These calculated values have been blurred a little, so none is exact

hafnon (HfSiO4), N_O-Ti_Hf complex by approximate HSE06 (remark: N_O–Ti_Hf(+5) may not be converged; N_O–Ti_Hf(+4) may not be converged; the host may rearrange around N_O–Ti_Hf(+4); the host may rearrange around N_O–Ti_Hf(+5)) -> transition level for +5/+4 relative to the VBM -0.08 eV
InGaZnO4 (P2/m), one Zn atom in place of a host Ga atom and a vacancy left by a missing In atom on neighbouring sites, an ordered alloy by approximate HSE06 (remark: Zn_Ga–v_In(-4) can rearrange into a lower defect; Zn_Ga–v_In(-4) may not be converged; Zn_Ga–v_In can rearrange into a lower defect) -> (-3/-4) level measured from the valence band maximum 1.83 eV
rhombohedral LaAlO3, N on O's site next to N on O's site by approximate HSE06 -> +2/+1 thermodynamic level (from VBM) 2.16 eV
zinc-blende CdTe, sodium on the cadmium site paired with a sodium atom occupying a cadmium site by approximate HSE06 (remark: a lower state of Na_Cd–Na_Cd(0) may be missing) -> neutral binding energy 0.71 eV
BN (P63/mmc), Cr(i)^+1, hexagonal, unpaired electrons: 5 by approximate r2SCAN -> long-range migration barrier (within the (0 0 1) plane) 0.14 eV
θ-Al2O3, vacancy on the O sublattice directly beside the F-on-O substitution by approximate HSE06 -> ε(0/-1) − E_V 6.33 eV
2H-MoS2 (P63/mmc), molybdenum vacancy by approximate HSE06 -> transition level above valence band (-1/-2) 0.77 eV
zinc-blende GaP, Al interstitial with charge +3 by approximate HSE06 -> long-range migration barrier (in all three dimensions) 1.42 eV
m-ZrO2, Sc in place of one Zr atom paired with an Y_Zr substitution by approximate HSE06 -> binding energy (positive if they attract) (Sc_Zr(-1) + Y_Zr(-1) → Sc_Zr–Y_Zr(-2)) -0.3 eV
diamond cubic Si (Fd-3m), indium replacing a silicon atom beside substitutional gold on the silicon sublattice by approximate HSE06 (remark: at or just beyond a band edge in HSE06) -> transition level for +2/+1 relative to the VBM -0.06 eV
zinc-blende AlAs, vacancy left by a missing As atom and C occupying one As site on neighbouring sites by approximate HSE06 -> pair binding energy for a Fermi level at mid-gap 0.29 eV
cubic Y2O3 (Ia-3), nearest-neighbour configuration of the N-on-O substitution and the N-on-O substitution by approximate HSE06 -> binding energy (positive if they attract) (N_O(-1) + N_O(-1) → N_O–N_O(-2)) -0.08 eV
bixbyite Sc2O3, H_i defect next to F occupying one O site by approximate HSE06 -> binding energy for F_O(+1) + H_i(+1) → F_O–H_i(+2) -0.53 eV
4H-SiC (P63mc), V_Si vacancy beside a N_C substitution by approximate HSE06 (remark: N_C–v_Si can rearrange into a lower defect; v_Si can rearrange into a lower defect) -> charge-neutral pair binding energy 3.58 eV
bixbyite In2O3 (Ia-3), Ga on In's site next to Ge on In's site by approximate HSE06 -> binding energy of the complex formed via Ga_In(0) + Ge_In(+1) → Ga_In–Ge_In(+1) -0.18 eV
zinc-blende InP, phosphorus atom occupying an indium site paired with phosphorus replacing an indium atom by approximate HSE06 -> 0/-2 level, VBM-referenced 1.18 eV
wurtzite ZnO, vacancy on the Zn sublattice directly beside Ga at a site normally held by Zn by approximate HSE06 -> location of ε(0/-1) above the valence band edge 0.66 eV
HfO2, 0 state of Ni on interstitial sites, monoclinic by approximate HSE06 -> rate-limiting migration barrier (within the (1 0 0) plane) 1.82 eV
hexagonal La2O3 (P-3m1), nitrogen substituting for oxygen beside aluminum on the lanthanum site by approximate HSE06 (remark: Al_La–N_O(+5) may not be converged; the host may rearrange around N_O(+5); N_O(+5) may not be converged) -> binding energy (positive if they attract) (Al_La(0) + N_O(+5) → Al_La–N_O(+5)) 1.85 eV
HfZrO4 (Pc), nearest-neighbor pair of the oxygen vacancy and a Si_Hf substitution, an ordered alloy by approximate HSE06 -> binding energy (attraction positive) for Si_Hf(-1) + v_O(0) → Si_Hf–v_O(-1) 1.23 eV
zinc-blende GaAs, N atom occupying an As site paired with O substituting for As by approximate HSE06 (remark: the host may rearrange around N_As–O_As(-1); the host may rearrange around O_As(-1)) -> binding energy when E_F lies at the conduction band's bottom 0.4 eV
SnO2 (P42/mnm), interstitial As atom [+5], rutile by approximate r2SCAN -> activation energy for migration (along [0 0 1]) 1.5 eV
bulk 2H-WSe2, interstitial Ag in the +1 charge state by approximate r2SCAN -> energy barrier for diffusion (excluding formation) (within the (0 0 1) plane) 1 eV
zinc-blende SiGe (F-43m), substitutional B on the Si sublattice paired with Sb in place of one Si atom, an ordered alloy by approximate HSE06 (remark: B_Si(-1) can rearrange into a lower defect) -> fixed-charge binding energy (q = 0) 0.42 eV
GeO2 (P42/mnm), B interstitial in charge state +3, rutile by approximate r2SCAN -> rate-limiting migration barrier (along [0 0 1]) 0.69 eV
α-quartz SiO2, As on Si's site next to P on Si's site by approximate HSE06 (remark: the host may rearrange around As_Si–P_Si(0)) -> transition level above valence band (+2/0) 3.03 eV
Ga2O3 (C2/m), migration of interstitial Ag, β-phase, charge +1 by approximate r2SCAN -> migration enthalpy (along [0 1 0]) 0.03 eV
diamond (C), Be on the C sublattice in the first coordination shell of a single Si atom replacing C by approximate HSE06 -> transition level above valence band (0/-1) 3.72 eV